<!-- Ta3Ti7 ML-estimated Debye temperature: 225 K -->
The ML-estimated optical dielectric constant of AsSnBiO6 (room temperature) is 3.22.
Students should remember that AsCuScSe5 has an ML-estimated fundamental gap of 1.72 eV.
The ML-estimated bulk modulus K of FeVZr, for what it's worth, is 158 GPa.
RT ML-estimated effective mass of GePtS4: 0.36 m_e
Figure 3. Structure of AsFFeH4O4S, whose ML-estimated volume per atom is 11.27 Å³/atom.
Nominal ML-estimated heat of formation of AlP2: -0.54 eV/at.
Note that the room-temperature ML-estimated a-axis lattice constant of PdScSe [#189] is 7.19 Å.
One useful number: ZnAl1.8In0.2S4 has an ML-estimated band gap of 2.96 eV.
Parameter used for As12LaMn4 — ML-estimated C_11: 192 GPa
material=MnO4Sc2, property=ML-estimated band gap, value=4.08 electron volts
F3LiZn (#194) is associated with an ML-estimated elastic stiffness constant C44 of 65 GPa.
selenium(VI) fluoride (SeF6) is described by an ML-estimated refractive index of 1.28.
The standard ML-estimated point of fusion of In2LiO11Ta3 is 2606 K.
The material of interest, Yb0.2Mn0.8Al3, has an ML-estimated Debye temperature Θ_D of 400 K.
entry: Cl4La2Te | ML-estimated formation enthalpy per atom | -2.6 eV/atom